{"compound": "Li4CeY3S8", "space_group": "R-3m", "method": "ML-r²SCAN", "enthalpy of formation [eV atom⁻¹]": -2.11}
{"compound": "W2La2O9", "space_group": "P-1", "system": "Cl at the O position (ClO), in the growth that favours it most", "method": "ML-r²SCAN with HSE06 band edges", "remark": "further charges may be stable", "defect formation energy E^f for a mid-gap Fermi level [eV]": 0.41}
{"compound": "W2Lu2Si2H", "space_group": "C2/m", "method": "ML-r²SCAN", "G [GPa]": 83}
{"compound": "AgTe2", "space_group": "P-3m1", "system": "Te migration by the vacancy mechanism, path: the easiest", "method": "ML-r²SCAN+rVV10 on a learned potential's paths", "diffusion energy barrier [eV]": 0.56}